Output of a DFT surrogate for possibly hypothetical materials

[ML-r2SCAN meta-GGA] Ga2AsSb(110)–Ti2AlN interface: γ_int = -0.30 J/m2
[ML-r2SCAN meta-GGA] Ge(111)–YSn3 interface: γ_int = 0.13 J/m2
[ML-r2SCAN meta-GGA] Y2Au on AlN(10-10): γ_int = 0.99 J/m2
[ML-r2SCAN meta-GGA] β-Ga2O3(010)–NiSi interface: γ_int = 1.13 J/m2
[ML-r2SCAN meta-GGA] Si(001)–Zr2Rh interface: γ_int = -0.59 J/m2
[ML-r2SCAN meta-GGA] AlN(000-1)–YIr2 interface: γ_int = 1.74 J/m2
[ML-r2SCAN meta-GGA] Mo8P5 on Si(111): γ_int = 1.07 J/m2
[ML-r2SCAN meta-GGA] GaN(10-10)–WNi4 interface: γ_int = 2.11 J/m2
[ML-r2SCAN meta-GGA] TaNi3 on H-terminated diamond(111): γ_int = 1.39 J/m2
[ML-r2SCAN meta-GGA] 3C-SiC(001)–TaIr interface: γ_int = 1.68 J/m2
[ML-r2SCAN meta-GGA] Ga2AsSb(001)–Pt3Te4 interface: γ_int = 0.39 J/m2
[ML-r2SCAN meta-GGA] Mo3Si on β-Ga2O3(-201): γ_int = 0.75 J/m2
[ML-r2SCAN meta-GGA] AlGaAs2(110)–Ti3Cu4 interface: γ_int = 0.12 J/m2
[ML-r2SCAN meta-GGA] InGaP2(001)–YNi interface: γ_int = -1.81 J/m2
[ML-r2SCAN meta-GGA] diamond(110)–PdCoO2 interface: γ_int = 3.29 J/m2
[ML-r2SCAN meta-GGA] Be on BP(110): γ_int = 2.23 J/m2
[ML-r2SCAN meta-GGA] InGaAs2(110)–YIn3 interface: γ_int = 0.27 J/m2
[ML-r2SCAN meta-GGA] InAlP2(110)–PdGe interface: γ_int = 0.79 J/m2
[ML-r2SCAN meta-GGA] InAlP2(001)–Tl interface: γ_int = 0.70 J/m2
[ML-r2SCAN meta-GGA] diamond(111)–Zr3Au interface: γ_int = 2.51 J/m2
[ML-r2SCAN meta-GGA] YNi on ZnS(110): γ_int = -1.91 J/m2
[ML-r2SCAN meta-GGA] diamond(111)–YGa2 interface: γ_int = 3.15 J/m2
[ML-r2SCAN meta-GGA] TiAl2 on H-terminated diamond(001): γ_int = 1.95 J/m2
[ML-r2SCAN meta-GGA] Si(110)–Ti3Ga interface: γ_int = -0.01 J/m2